Output of a DFT surrogate:

sillenite Bi12ZrO20 by ML-r²SCAN => orientation-averaged linear expansion coefficient α(300 K) 16.3 10⁻⁶/K
ZnAlPSe (R3m) by ML-r²SCAN+rVV10, quasi-harmonic to first order => average linear CTE at room temperature (r2SCAN) 5.4 10⁻⁶/K